README: all listed values are machine-learned estimates of what the stated method would give and should not be cited as calculations or measurements. Some random noise has been added.

In ML-estimated r²SCAN, the segregation energy associated with a single Co interstitial at the boundary between SiGe(001) and a film of W (remark: an idealized interface) is -2.3 eV.
For the work of separation of the Cu(111)/Al-terminated 211 MAX-structured Nb₂AlC(0001) junction incorporating F at a dose of 1.1e15 cm^-2 (remark: this method has passed no lab check, and failed one on pairs that react), ML-estimated r2SCAN+rVV10 yields 0.6 J m⁻².
ML-estimated HSE06 E_b (positive if bound) for neutral pair from neutral constituents for a Nb–Mg defect pair (NbTi–MgTi) in antiferrodistortive strontium titanate: 3.2 eV.
Estimated interstitial detachment energy (cost of moving the added interstitial far from the cluster, all species neutral) for an interstitial Cr atom held at a vacant site bordered by two Be in substitutional positions in germanium (ML-estimated HSE06): 2.5 eV.
[ML-estimated HSE06] The pair binding strength (energy by which the neutral pair lies below its separate neutral constituents) for an extra Nb atom on the monolayer and Mg at a site normally held by W on neighbouring sites in ML WSe₂ is 2.9 eV.
The binding energy (energy cost of separating the pair) for neutral pair from neutral constituents obtained with ML-estimated HSE06 for a defect pair of a lattice vacancy and a Zr interstitial defect in diamond cubic Si (Fd-3m) is about 3.1 eV.
For the Si2Se2V cluster in Ge (remark: all defects neutral), the cumulative binding energy at the ML-estimated HSE06 level of theory is 4.1 eV.
In the ML-estimated HSE06 description of interstitial H next to interstitial Ni in α-Al2O3 (R-3c), the binding energy of the complex for neutral defects (positive means attraction) is about 1.31 eV.
[ML-estimated r²SCAN] The relaxed separation work for an overlayer of Mo(110) on Ti-terminated tetragonal perovskite-structured PbTiO₃(100) with C at a dose of 9.2e14 cm^-2 at the buried interface (remark: not checked against measurements) is 0.4 J m⁻².
Evaluating the interfacial work of separation for the Rh(111)/SiO₂(111) (α-cristobalite type) interface with Cr at an areal density of 9.5 nm^-2 (remark: not checked against measurements) with ML-estimated r²SCAN gives 1.8 J m⁻².
